Task: estimate the ML-r²SCAN+rVV10 with HSE06 band edges result for a film of TiN (001) on SnO2-terminated BaSnO3 (001).
Answer: n-type Schottky barrier -0.70 eV

Task: estimate the ML-r²SCAN+rVV10 with HSE06 band edges result for Ni(111) on LaScO3(010) (orthorhombic perovskite structure).
Answer: n-type Schottky barrier 3.24 eV

Q: What does ML-r²SCAN+rVV10 with HSE06 band edges give for a film of Sb (0001) on YF3 (111)?
A: The n-type Schottky barrier is 4.49 eV.

Task: estimate the ML-r²SCAN+rVV10 with HSE06 band edges result for a film of CuZn (110) on MgAl2O4 (001).
Answer: n-type Schottky barrier 3.49 eV

Q: What does ML-r²SCAN+rVV10 with HSE06 band edges give for a film of Ag (111) on Ca-terminated CaSnO3 (010)?
A: The n-type Schottky barrier is 1.08 eV.

Q: What does ML-r²SCAN+rVV10 with HSE06 band edges give for a film of Pt (111) on YF3 (010)?
A: The n-type Schottky barrier is 4.89 eV.

Task: estimate the ML-r²SCAN+rVV10 with HSE06 band edges result for a film of Al3Sc (111) on YPO4 (100).
Answer: n-type Schottky barrier 3.04 eV

Q: What does ML-r²SCAN+rVV10 with HSE06 band edges give for a film of Al (001) on Ta3N5 (011)?
A: The n-type Schottky barrier is 0.06 eV.

Task: estimate the ML-r²SCAN+rVV10 with HSE06 band edges result for Tl(0001) on In2O3(11−20) (corundum structure).
Answer: n-type Schottky barrier -0.57 eV

Task: estimate the ML-r²SCAN+rVV10 with HSE06 band edges result for a film of RuAl (110) on Ta2O5 (111).
Answer: n-type Schottky barrier 1.11 eV

Q: What does ML-r²SCAN+rVV10 with HSE06 band edges give for AgMg(110) on B2O3(01−11) (trigonal boria structure)?
A: The n-type Schottky barrier is 2.38 eV.

Q: What does ML-r²SCAN+rVV10 with HSE06 band edges give for Sc(0001) on ZrO2(210) (polar orthorhombic hafnia structure)?
A: The n-type Schottky barrier is 0.89 eV.

Q: What does ML-r²SCAN+rVV10 with HSE06 band edges give for RuAl(110) on HfSiO4(100) (zircon structure)?
A: The n-type Schottky barrier is 2.71 eV.

Q: What does ML-r²SCAN+rVV10 with HSE06 band edges give for In(101) on MgF2(101) (rutile structure)?
A: The n-type Schottky barrier is 2.68 eV.

Task: estimate the ML-r²SCAN+rVV10 with HSE06 band edges result for Sn(100) on Si-ended La2SiO5(010) (X1 oxyorthosilicate structure).
Answer: n-type Schottky barrier 2.24 eV

Q: What does ML-r²SCAN+rVV10 with HSE06 band edges give for a film of Au (001) on Y2Si2O7 (110)?
A: The n-type Schottky barrier is 3.23 eV.

Task: estimate the ML-r²SCAN+rVV10 with HSE06 band edges result for a film of Y (0001) on LaInO3 (100).
Answer: n-type Schottky barrier 0.58 eV

Task: estimate the ML-r²SCAN+rVV10 with HSE06 band edges result for a film of Zn (0001) on SrO (001).
Answer: n-type Schottky barrier 2.18 eV

Q: What does ML-r²SCAN+rVV10 with HSE06 band edges give for a film of Ga (010) on MgCO3 (10−14)?
A: The n-type Schottky barrier is 2.89 eV.

Task: estimate the ML-r²SCAN+rVV10 with HSE06 band edges result for a film of Fe (110) on LaAlO3 (10−10).
Answer: n-type Schottky barrier 1.67 eV

Task: estimate the ML-r²SCAN+rVV10 with HSE06 band edges result for a film of Pt (001) on YTaO4 (−111).
Answer: n-type Schottky barrier 2.59 eV

Q: What does ML-r²SCAN+rVV10 with HSE06 band edges give for a film of Bi (0001) on NaCl (001)?
A: The n-type Schottky barrier is 3.16 eV.

Q: What does ML-r²SCAN+rVV10 with HSE06 band edges give for Al(111) on LaPO4(001) (monazite structure)?
A: The n-type Schottky barrier is 2.48 eV.

Q: What does ML-r²SCAN+rVV10 with HSE06 band edges give for a film of Mg (0001) on CaF2 (111)?
A: The n-type Schottky barrier is 2.46 eV.

Q: What does ML-r²SCAN+rVV10 with HSE06 band edges give for Pd(111) on Sc2O3(110) (bixbyite structure)?
A: The n-type Schottky barrier is 2.98 eV.

Task: estimate the ML-r²SCAN+rVV10 with HSE06 band edges result for a film of Pd (001) on K-terminated KMgF3 (001).
Answer: n-type Schottky barrier 5.69 eV

Q: What does ML-r²SCAN+rVV10 with HSE06 band edges give for a film of Al (001) on LiYF4 (101)?
A: The n-type Schottky barrier is 3.41 eV.

Q: What does ML-r²SCAN+rVV10 with HSE06 band edges give for a film of CoAl (110) on ZnO (10−10)?
A: The n-type Schottky barrier is -0.05 eV.

Task: estimate the ML-r²SCAN+rVV10 with HSE06 band edges result for CuZn(110) on Mg-ended KMgF3(001) (cubic perovskite structure).
Answer: n-type Schottky barrier 4.78 eV

Q: What does ML-r²SCAN+rVV10 with HSE06 band edges give for Cd(0001) on Si2N2O(010) (sinoite structure)?
A: The n-type Schottky barrier is 4.14 eV.

Q: What does ML-r²SCAN+rVV10 with HSE06 band edges give for Mo(110) on Sn-ended CaSnO3(010) (orthorhombic perovskite structure)?
A: The n-type Schottky barrier is 0.72 eV.

Q: What does ML-r²SCAN+rVV10 with HSE06 band edges give for a film of TiAl (101) on Ta2O5 (100)?
A: The n-type Schottky barrier is 0.71 eV.